Crystal  Theory  Remark  Predicted electronic gap not counting tail states [eV]
melt-quenched amorphous Si0.25As0.2Se0.55  ML-DFT-HSE06  a learned potential made the glass  2.62